# Approximate values from a learned model for real and hypothetical materials

Calculations on monoclinic potassium trithiostannate (C2/m) with ML-r2SCAN+rVV10 yield a hole eff. mass of 2.4 m_e.
With ML-r2SCAN+rVV10, we obtain for triclinic Ag$_2$SeCl$_8$ (P-1) a hole eff. mass of 2.4 m_e.